Neural-network predictions.

Calculations on BaPbIn2Ge8N14 (11-1) (space group Cm) with ML-r²SCAN yield a surface energy σ of 1.37 J/m^2.
With ML-r²SCAN, we obtain for Li7BiSe2 (space group I4/mmm) (at 300 K) a lattice thermal conductivity κl in the absence of isotopic disorder of 2.58 W/m·K.
Calculations on Ir(111) on Si2N2O(010) (sinoite structure) with ML-r2SCAN+rVV10 with HSE06 band edges yield an n-type barrier height of 4.55 eV.
With ML-r2SCAN with hybrid band edges, we obtain for amorphous TixSi1−xS2 (x = 0.7) deposited on InAs (remark: a learned potential made the glass; this method failed a lab check) an electron tunneling barrier of 2.07 eV.
With ML-r2SCAN+rVV10, we obtain for a (10-2) slab of ethenetetracarbonitrile (C6N4) (space group P21/c) a surface energy σ of 0.16 J/m^2.
With ML-r²SCAN, we obtain for Sr4ZnGaBiAu7 (space group P4/mmm) a G-modulus of 16.7 GPa.
With ML-r2SCAN+rVV10, we obtain for Ba(BrO3)2 (space group Pbcn) a bulk modulus B0 of 39.1 GPa.
Calculations on Cs6Ba3Al2Ga4O18 (space group C2/m) with ML-r2SCAN, quasi-harmonic to first order yield a r2SCAN-calculated average linear thermal expansivity at T = 300 K of 15.4 ppm/°C.
With ML-r2SCAN with HSE06 band edges, we obtain for TaPd2/ZnSe(110) (remark: this method failed a lab check) an n-type barrier height of 0.88 eV.
With ML-r²SCAN, we obtain for IrGa/AlAs(001) a specific interface energy γi of 0.60 J/m^2.
With ML-r²SCAN, we obtain for amorphous SiO2/HfO2 with an oxide layer of 75% Dy and 25% Sn (remark: a learned potential made the glass; this method failed a lab check; the HfO2 is largely crystalline) a threshold-voltage change (ΔVTH) of -0.311 V.
Calculations on Sr6Th5Mg4Sb10 (space group R-3m) with ML-r2SCAN+rVV10 yield a bulk modulus B0 of 50.6 GPa.
With ML-r2SCAN+rVV10, we obtain for rock-salt CdO(100) with a bcc Ta(100) overlayer (remark: this method failed a lab check) a work of separation per unit area of 3.04 J/m^2.
With ML-r2SCAN+rVV10 with HSE06 band edges, we obtain for V(110) on ZnTiO3(10−14) (ilmenite structure) an n-type barrier height of 0.96 eV.
With ML-r²SCAN, we obtain for CaMgS2 (space group R-3m) a low-frequency dielectric constant of 12.6.
Calculations on Ti3C2As (10-10) (space group P63/mmc) with ML-r²SCAN yield an electron work function of 4.38 eV.
Calculations on the (130) surface of NaSnO(PO4) (space group C2/c) (from the bulk band edges) with ML-HSE yield a valence band maximum below the vacuum level of 8.47 eV.
With ML-HSE, we obtain for Mn5Si4O14 (space group P-1) a high-frequency dielectric constant of 3.33.
Calculations on InP0.5625Sb0.4375/In0.25Al0.75Sb on AlAs0.375Sb0.625(001) with ML-HSE06+SOC (remark: this method failed a lab check) yield a valence band lineup (InP0.5625Sb0.4375 measured from In0.25Al0.75Sb) of -0.19 eV.
Calculations on Cd4SbI5 (space group C2/m) with ML-r2SCAN+rVV10 yield a predicted bandgap of 0.96 eV.
With an ML model of a learned potential, we obtain for melt-quenched amorphous Ga34Se66 a mass density of 4.47 g cm⁻³.
Calculations on a pair of N_Li and Li_N antisite defects in Li2AlB3SeN2O3 (space group C2) (charge: 0) with ML-r²SCAN yield a formation energy of a close antisite pair of 5.41 eV.
With ML-r2SCAN+rVV10, we obtain for tetragonal MgAs4(100) with a cubic Xe(110) overlayer (remark: this method failed a lab check) a work of separation per unit area of 0.15 J/m^2.
Calculations on Be/c-BN(110) with ML-r²SCAN yield a specific interface energy γi of 3.18 J/m^2.
With ML-r²SCAN, we obtain for V5Si4Sb6Rh5 (space group Pm) a predicted bandgap of 0.00 eV.
Calculations on Rb3La2AuS4 (space group P1) with ML-r2SCAN+rVV10 (remark: without LO-TO splitting) yield a maximum zone-center phonon frequency (no LO-TO splitting) of 251 1/cm.
With ML-r²SCAN, we obtain for Y28Al3Ag7Ir21Pd7 (space group P4/mmm) a G-modulus of 48.0 GPa.
Calculations on V3Ba on an amorphous HfSiO4 substrate with ML-r²SCAN (remark: a learned potential made the glass; this method failed a lab check) yield an effective metal work function of 3.63 eV.
With ML-HSE, we obtain for the (100) surface of Sb4Se5S (space group Pmn21) (from the bulk band edges) a valence band maximum below the vacuum level of 5.48 eV.
With an ML model of a learned potential, we obtain for amorphous Sr50Al33Si17 oxide a mass density of 3.67 g cm⁻³.
Calculations on Y2Ni17 (01-11) (space group R-3m) with ML-r²SCAN yield a surface energy σ of 2.13 J/m^2.
With ML-r²SCAN, we obtain for Al2MoO6 (space group P2/c) a predicted bandgap of 2.14 eV.